Machine-learning estimates, not calculations

Within ML-estimated r²SCAN, interstitial cobalt (Co_i) diffusion in SiC (F-43m) (3C, q=0) is found to have a migration barrier of 1.81 eV.